Estimates from a network trained on simulations for real and hypothetical materials (not first-principles results):

With an ML model of a dielectric-dependent hybrid + SOC, we obtain for β-Al1.5In0.5O3/β-Ga2O3 on β-In0.25Ga1.75O3(010) (remark: this method failed a lab check) an electron barrier from the first layer into the second layer of -0.85 eV. Calculations on a-AgSbTeSe (atomic ratio Ag:Sb:Te:Se = 5:5:33:57) with ML-r2SCAN (remark: a learned potential made the glass) yield an ε(0) of 25.5. Calculations on Fm-3m KF(100) deposited on Pnma LaScO₃(100) with ML-r²SCAN+rVV10 with HSE06 band edges yield a hole barrier from the film into the substrate of -3.08 eV. Calculations on the Fe_Si defect in Ac₃Si₆N₁₁ (space group No. 100) with an ML model of the study of a defect (r²SCAN, against HSE06's band edges, with one trapped carrier's self-interaction removed) (remark: further charges may be stable) yield a defect formation energy E_f (EF at midgap, most favorable chemical potentials) of 1.42 eV. With ML-r2SCAN, we obtain for AuCuY₃PrS₁₀ (space group No. 15) a mh* of 1.96 m₀. With ML-r²SCAN+rVV10, we obtain for Cs3MgNb2SbO8 (space group P-1) a ΔHf of -2.39 eV atom⁻¹. With ML-r2SCAN, we obtain for Sc₂Ba₃S₆ (space group No. 139) (remark: without LO-TO splitting) a highest optical phonon frequency at Γ of 393 cm⁻¹. Calculations on the ZrTi–HfO₂ interface with ML-r2SCAN (remark: a learned potential made the glass; this method failed a lab check) yield an effective work function of 3.56 eV. With ML-r2SCAN, we obtain for the V_Ta× defect in Ru₂TaSc (space group No. 225) (tantalum chemical potential at its upper limit) a defect formation enthalpy ΔHf of 3.85 eV. With ML-r²SCAN with HSE06 band edges, we obtain for TaMoN in contact with α-Ga₂O₃(0001) (remark: this method failed a lab check) a Schottky barrier height for electrons of 0.38 eV. With ML-r2SCAN, we obtain for a (110) slab of InNb₄Zr₃ (space group No. 123) a surface formation energy of 1.79 J/m². Calculations on P6₃mc InN(0001)A deposited on R-3c Al₂O₃(0001) with ML-r²SCAN+rVV10 with HSE06 band edges yield a hole barrier from the film into the substrate of 2.00 eV. With ML-r2SCAN, we obtain for a-SiO₂/(Ga,Lu)Ox/a-HfO₂ (Ga:Lu = 75:25 in the interlayer) (remark: a learned potential made the glass; this method failed a lab check; the HfO2 is largely crystalline) a shift in threshold voltage of 0.026 V. With ML-r2SCAN, we obtain for Ga₂CrSc (space group No. 38) a Drude plasma frequency of 2.86 eV. With ML-r²SCAN+rVV10, we obtain for NaLiCa4Sb2O2 (space group P4/mmm) an estimated bandgap of 0.90 eV. With ML-r2SCAN, we obtain for In₃NiSr (space group No. 107) a K0 of 58 GPa. Calculations on WNi4 on O-terminated diamond(110) with ML-r²SCAN with HSE06 band edges (remark: this method failed a lab check) yield a Schottky barrier height for electrons of 3.65 eV. Calculations on a film of Hf(0001) on Ta₂B(101) with ML-r²SCAN+rVV10 (remark: this method failed a lab check) yield an interfacial cleavage energy of 4.46 J/m². Calculations on Mo₅Ag₄O₁₇ (space group No. 2) with ML-r²SCANh yield a static εr of 14.4. Calculations on the P_S defect in ZnCd₂S₃ (space group No. 44) with an ML model of the study of a defect (r²SCAN, against HSE06's band edges) (remark: further charges may be stable) yield a defect formation energy E_f (EF at midgap, most favorable chemical potentials) of 1.09 eV. Calculations on the Ga₀.₂₅In₀.₇₅As/InP heterojunction, pseudomorphic on Si₀.₀₉₃₇₅Ge₀.₉₀₆₂₅(110) with ML-HSE06 + SOC (remark: this method failed a lab check) yield an electron barrier from the first layer into the second layer of 0.32 eV. With ML-r2SCAN, we obtain for a-B₁₁.₈La₁₁Si₉.₉Al₅.₃O₆₂ (remark: a learned potential made the glass) an ε(0) of 10.2. With ML-r²SCAN+rVV10, we obtain for Cu(001) on Na2O(111) (antifluorite structure) (remark: this method failed a lab check) an interfacial cleavage energy of 0.54 J/m². With ML-HSE06 + SOC, we obtain for In0.1875Al0.6875Ga0.125As/Al0.1875Ga0.8125As0.4375Sb0.5625 on In0.125Ga0.875As(001) (remark: this method failed a lab check) a hole barrier from the first layer into the second layer of -0.96 eV. Calculations on Sn₁₃Y₅ (space group No. 71) with ML-r2SCAN yield a Drude plasma frequency of 3.94 eV. Calculations on SnMnTl₂Te₄ (space group No. 121) with ML-r²SCAN+rVV10 and PBEsol+U yield a static εr of 30.7. Calculations on CsO₂ (space group No. 164) with ML-r2SCAN yield an estimated bandgap of 0.14 eV. Calculations on Sn₂Na₂Te₃ (space group No. 166) with ML-r²SCANh (remark: without LO-TO splitting) yield a highest optical phonon frequency at Γ of 174 cm⁻¹. With ML-r2SCAN, we obtain for the (114) surface of ScSi2 (space group I41/amd) a surface formation energy of 1.03 J/m². With ML-r2SCAN, we obtain for Cu₆Co₃Y (space group No. 69) an estimated bandgap of 0.00 eV. With ML-r2SCAN, we obtain for AuCuSr₂RaF₁₂ (space group No. 11) (T/K = 300) a kL (no isotope scattering) of 1.11 W/(m K). With ML-r²SCAN+rVV10 with HSE06 band edges, we obtain for R-3m MgCN₂(01-12) deposited on I-42d CuInTe₂(001) a hole barrier from the film into the substrate of -0.99 eV.